These calculated values have been blurred a little, so none is exact

crystal; space group; system; method; remark; result
monoclinic HfO2; P21/c; Ta substituting for Hf beside La substituting for Hf; approximate HSE06; -; binding energy (positive if they attract) (La_Hf(-1) + Ta_Hf(0) → La_Hf–Ta_Hf(-1)) 0.06 eV
Si2N2O; Cmc21; C-on-N substitution in the first coordination shell of a single P atom replacing Si; approximate HSE06; -; complex binding energy, C_N(0) + P_Si(+1) → C_N–P_Si(+1) 0.51 eV
wurtzite AlN; -; Ti replacing an Al atom next to interstitial H; approximate HSE06; -; pair binding energy (Ti_Al(-1) + H_i(-1) → Ti_Al–H_i(-2)) 0.35 eV
germanium; -; N at a site normally held by Ge and the Ge monovacancy on neighbouring sites; approximate HSE06; -; charge-conserving binding energy for N_Ge(+1) + v_Ge(-1) → N_Ge–v_Ge(0) 1.75 eV
hexagonal GaN; -; B on Ga's site next to Mg on Ga's site; approximate HSE06; -; 0/-1 level, VBM-referenced 0.46 eV
α-Al2O3; R-3c; complex of C on the Al site and a H interstitial; approximate HSE06; -; pair binding energy at total charge 0 4.22 eV
diamond cubic Si; Fd-3m; nearest-neighbour configuration of substitutional Zn on the Si site and Sb on the Si sublattice; approximate HSE06; at or just beyond a band edge in HSE06; +1/0 transition level relative to the CBM (downward) 0.76 eV
ZrO2; P21/c; Ga interstitial [+1], monoclinic; approximate HSE06; -; migration barrier (along [1 0 1]) 2.21 eV